crystal, symmetry, method, result
TiNb2N3, C2/m, "ML-r²SCAN, quasi-harmonic to first order", direction-averaged linear expansion coefficient α_L(300 K) computed with the r2SCAN functional 6.8 10⁻⁶/K
BeAl₂O₄, No. 148, "ML-r²SCAN, quasi-harmonic to first order", direction-averaged linear expansion coefficient α_L(300 K) computed with the r2SCAN functional 1.5 10⁻⁶/K
Nb8FeNi8Os7, P63/mmc, "ML-r²SCAN+rVV10, quasi-harmonic to first order", direction-averaged linear expansion coefficient α_L(300 K) computed with the r2SCAN functional 6.7 10⁻⁶/K
Sr₃Pt₂Cu₄, No. 12, ML-r²SCAN, average linear thermal expansivity at T = 300 K 14.5 10⁻⁶/K
MnCoB₂, No. 59, "ML-r²SCAN, quasi-harmonic to first order", direction-averaged linear expansion coefficient α_L(300 K) computed with the r2SCAN functional 8.1 10⁻⁶/K
ScRuSn, No. 139, "ML-r²SCAN, quasi-harmonic to first order", direction-averaged linear expansion coefficient α_L(300 K) computed with the r2SCAN functional 9.5 10⁻⁶/K
Y₄Ir₃Ga₁₆, No. 123, "ML-r²SCAN, quasi-harmonic to first order", direction-averaged linear expansion coefficient α_L(300 K) computed with the r2SCAN functional 11.8 10⁻⁶/K
Ba₂Nb₄SnWO₁₁, No. 14, "ML-r²SCAN, quasi-harmonic to first order", direction-averaged linear expansion coefficient α_L(300 K) computed with the r2SCAN functional 6.1 10⁻⁶/K
Al₈SbP₇, No. 216, ML-r²SCAN, average linear thermal expansivity at T = 300 K 4.0 10⁻⁶/K
Li₃ScAl₇N₉, No. 15, ML-r²SCAN, average linear thermal expansivity at T = 300 K 6.1 10⁻⁶/K
Ho₃Ta₃Fe₂O₁₅, No. 8, "ML-r²SCAN, quasi-harmonic to first order", direction-averaged linear expansion coefficient α_L(300 K) computed with the r2SCAN functional 6.0 10⁻⁶/K
SiGeTe₅As₂, No. 8, "ML-r²SCAN+rVV10, quasi-harmonic to first order", direction-averaged linear expansion coefficient α_L(300 K) computed with the r2SCAN functional 15.5 10⁻⁶/K
Al₁₄P₈Te₉, No. 4, "ML-r²SCAN, quasi-harmonic to first order", direction-averaged linear expansion coefficient α_L(300 K) computed with the r2SCAN functional 5.9 10⁻⁶/K
triclinic Mg₂V₂O₇, -, ML-r²SCAN, average linear thermal expansivity at T = 300 K 10.8 10⁻⁶/K
Zr2TiO6, P212121, "ML-r²SCAN, quasi-harmonic to first order", direction-averaged linear expansion coefficient α_L(300 K) computed with the r2SCAN functional 7.4 10⁻⁶/K
SrMg₃Mo₈O₂₈, No. 128, ML-r²SCAN, average linear thermal expansivity at T = 300 K 12.1 10⁻⁶/K
TiBS, No. 166, "ML-r²SCAN+rVV10, quasi-harmonic to first order", direction-averaged linear expansion coefficient α_L(300 K) computed with the r2SCAN functional 8.3 10⁻⁶/K
MgCaZr₂O₆, No. 26, "ML-r²SCAN, quasi-harmonic to first order", direction-averaged linear expansion coefficient α_L(300 K) computed with the r2SCAN functional 9.0 10⁻⁶/K
MgPt₃O₆, No. 71, "ML-r²SCAN, quasi-harmonic to first order", direction-averaged linear expansion coefficient α_L(300 K) computed with the r2SCAN functional 6.3 10⁻⁶/K
ZnBeTe₂, No. 156, "ML-r²SCAN, quasi-harmonic to first order", direction-averaged linear expansion coefficient α_L(300 K) computed with the r2SCAN functional 8.8 10⁻⁶/K
Y₇Ag, No. 225, ML-r²SCAN, average linear thermal expansivity at T = 300 K 10.7 10⁻⁶/K
Sc6PdLa12, R-3, "ML-r²SCAN, quasi-harmonic to first order", direction-averaged linear expansion coefficient α_L(300 K) computed with the r2SCAN functional 11.9 10⁻⁶/K
Ti₂SbO, No. 194, ML-r²SCAN, average linear thermal expansivity at T = 300 K 11.8 10⁻⁶/K
Sr₃Y₂P₄, No. 15, ML-r²SCAN+rVV10, average linear thermal expansivity at T = 300 K 11.3 10⁻⁶/K